Machine-learning estimates, not calculations

tetragonal Nb$_{5}$Si$_{3}$(100)/cubic ScNi$_{2}$(100) interface by ML-r2SCAN+rVV10 -> work of separation per unit area 4.11 J/m2